Machine-learning estimates (not first-principles results).

Y4Hf5Mn6Ga5 (Fm-3m), Ga and Hf on each other's sites, charge: 0 | ML-r²SCAN | energy to exchange two nearby atoms: 0.90 eV
CrSn4O11 (P-1) | ML-HSE06 | electronic permittivity: 4.50
ZrMo2 on GaP(110) | ML-r²SCAN | interface energy: -0.06 J/m²
amorphous In76Zn21Ni3 oxide | ML-r²SCAN (remark: a learned potential made the glass) | static dielectric constant: 15.6